Surrogate-model predictions

Compound	Functional	Remark	Separation work [J/m²]
Pm-3m NiAl(110) on Cmcm YSi(111)	ML-estimated r2SCAN+rVV10	-	2.3
Pm-3m MgPd(110) on F-43m AlP(110)	ML-estimated r2SCAN+rVV10	this method failed a lab check: work of separation	1.71
P-62m CaAgAs(0001) on P63mc CdSe(10-10)	ML-estimated r2SCAN+rVV10	-	0.93
rhombohedral Bi(0001) covered by orthorhombic Nb2B3(111)	ML-estimated r2SCAN+rVV10	-	1.4
orthorhombic Sr2Si(100) covered by hexagonal AlN(10-10)	ML-estimated r2SCAN+rVV10	-	1.4
orthorhombic W2C(010) covered by orthorhombic YSi(010)	ML-estimated r2SCAN+rVV10	-	2.97
monoclinic YTaO4(010) covered by cubic NiMnSb(111)	ML-estimated r2SCAN+rVV10	this method failed a lab check: work of separation	1.36
Cmcm HfTe5(010) on P63/mcm Zr5Si3(0001)	ML-estimated r2SCAN+rVV10	-	1.87